| Crystal | Space group | Case | Method | Remark | Result |
|---|---|---|---|---|---|
| Ni4Ag3F12 | Im-3 | - | ML-r2SCAN | - | estimated bandgap energy 0.00 eV |
| Ti alloyed with Pb (T = 500 K) | - | - | ML-r2SCAN | - | GB segregation free energy -0.35 eV |
| SnAg2TeSe | P4/mmm | - | ML-r2SCAN+rVV10 | - | formation energy per atom -0.11 eV/atom |
| PtBi2 deposited on 3C-SiC(110) | - | - | ML-r2SCAN with HSE06 band edges | this method failed a lab check | Schottky barrier height for electrons 0.71 eV |
| GeFeIr (110) | Imma | - | ML-r2SCAN | - | WF 4.68 eV |
| In0.6875Ga0.3125As/In0.5625Al0.1875Ga0.25As on InAs(001) | - | - | ML-HSE06 + spin-orbit coupling | this method failed a lab check | valence band offset of In0.6875Ga0.3125As with respect to In0.5625Al0.1875Ga0.25As 0.06 eV |
| ordered W0.5Mo0.5Se2 | Amm2 | point defect V_Mo^0, μ_Mo at the Mo-rich limit | ML-r2SCAN+rVV10 | - | formation enthalpy 5.99 eV |
| Si0.0625Ge0.9375/Ge heterostructure (substrate: Si0.375Ge0.625(001)) | - | - | ML-HSE06 + spin-orbit coupling | this method failed a lab check | conduction band offset of Ge with respect to Si0.0625Ge0.9375 0.00 eV |
| Hg2BaSe3 | Imm2 | point defect N_Se, in the growth environment that most promotes this defect | ML-r2SCAN+rVV10 with HSE06 band edges | further charges may be stable | defect formation energy at mid-gap 4.07 eV |
| GaO | R-3m | - | ML-r2SCAN and r2SCAN+rVV10 | - | static ε_r 8.7 |
| AuIn2(111)/MoTe2 monolayer junction | - | - | ML-r2SCAN+rVV10 with HSE06 band edges | this method failed a lab check | Schottky barrier height for electrons 0.53 eV |
| AgSbO3/NaSbO3 heterostructure (substrate: KSbO3(001)) | - | - | an ML model of a dielectric-dependent hybrid + spin-orbit coupling | this method failed a lab check | valence band offset of AgSbO3 with respect to NaSbO3 1.28 eV |